ML-r2SCAN meta-GGA gives MgSbIr2 (P4/nmm) a mean sound speed of 2.39 km/s.
ML-r2SCAN meta-GGA gives Nb6VLa (Pm-3) a mean sound speed of 2.46 km/s.
ML-r2SCAN+U gives Cr3(AsO4)2 (P21/c) a mean sound speed of 3.78 km/s.
ML-r2SCAN meta-GGA predicts that the bismuth nickel boride BiNi3B (Pm-3m) has a mean sound speed of 2.24 km/s.
ML-r2SCAN meta-GGA predicts that AgBaB3Se6 (Cc) has a mean sound speed of 1.57 km/s.
ML-r2SCAN meta-GGA predicts that Zr4PdAu intermetallic (C2/m) has a mean sound speed of 2.59 km/s.
ML-r2SCAN meta-GGA gives the yttrium aluminum germanide YAl2Ge2 (I4/mmm) a mean sound speed of 2.49 km/s.
ML-r2SCAN+rVV10 gives SeGaAs (Pnma) a mean sound speed of 2.12 km/s.
ML-r2SCAN meta-GGA gives Ca5PdGa2 intermetallic (I4/mcm) a mean sound speed of 2.28 km/s.
ML-r2SCAN+rVV10 predicts that Si2IrTe6 (P-31m) has a mean sound speed of 1.82 km/s.
ML-r2SCAN meta-GGA predicts that Hf3MgNb10N5 (Cmcm) has a mean sound speed of 3.63 km/s.
ML-r2SCAN meta-GGA predicts that Sc5RhZn4 intermetallic (P4/mmm) has a mean sound speed of 3.30 km/s.
ML-r2SCAN meta-GGA gives the yttrium zinc palladium oxide Y5ZnPd5O8 (I4/mmm) a mean sound speed of 2.82 km/s.
ML-r2SCAN+rVV10 predicts that N4H22Br3O10Pr (P-1) has a mean sound speed of 2.12 km/s.
ML-r2SCAN+U gives CrCoO(RuO3) (Pnma) a mean sound speed of 4.14 km/s.
ML-r2SCAN meta-GGA predicts that Ba2Cu(PO4)2 (P-1) has a mean sound speed of 2.75 km/s.
ML-r2SCAN meta-GGA gives AuIr3 (Pm-3m) a mean sound speed of 2.82 km/s.
ML-r2SCAN meta-GGA gives Sc3Ru3SiSb2 (P-62m) a mean sound speed of 3.57 km/s.
ML-r2SCAN+rVV10 gives Nb2NSe2 (P-3m1) a mean sound speed of 2.62 km/s.
ML-r2SCAN meta-GGA gives Ca2TaSbO6 (C2/m) a mean sound speed of 3.44 km/s.
ML-r2SCAN+rVV10 gives CaSr5S6 (C2/m) a mean sound speed of 3.57 km/s.
ML-r2SCAN meta-GGA predicts that the strontium copper antimonide SrCu6Sb2 (P-42m) has a mean sound speed of 2.00 km/s.
ML-r2SCAN meta-GGA predicts that Ba2La6Mg3Pb (Amm2) has a mean sound speed of 1.82 km/s.
ML-r2SCAN+rVV10 predicts that the palladium beryllium telluride Pd4BeTe3 (Cmmm) has a mean sound speed of 1.75 km/s.
ML-r2SCAN meta-GGA predicts that BaAuZn2 (Cmcm) has a mean sound speed of 1.65 km/s.
ML-r2SCAN meta-GGA gives Hf5H4S2 (I4/mmm) a mean sound speed of 2.39 km/s.
ML-r2SCAN meta-GGA predicts that Sc4AlTe2Se (P2/m) has a mean sound speed of 3.21 km/s.
ML-r2SCAN+rVV10 predicts that KHg2InSe4 (P42/mnm) has a mean sound speed of 1.55 km/s.
ML-r2SCAN meta-GGA predicts that Mg7Mn2Cu intermetallic (I4/mmm) has a mean sound speed of 3.51 km/s.
ML-r2SCAN meta-GGA gives the gallium aluminum oxide Ga3AlO3 (C2/m) a mean sound speed of 3.42 km/s.
ML-r2SCAN meta-GGA gives Hf28Mn8In4Ir21Rh3 (I4/mmm) a mean sound speed of 2.59 km/s.
ML-r2SCAN meta-GGA gives the calcium molybdenum boride CaMo3B2 (P6/mmm) a mean sound speed of 4.03 km/s.